Q: What does ML-r²SCAN+rVV10 give for Fm-3m ErSb(100) on Fdd2 Sr3As4(110)?
A: The shortest distance across the interface is 2.82 Å.

Q: What does ML-r²SCAN+rVV10 give for a cubic YB₁₂(100)/trigonal TiS₂(0001) junction?
A: The shortest distance across the interface is 1.94 Å.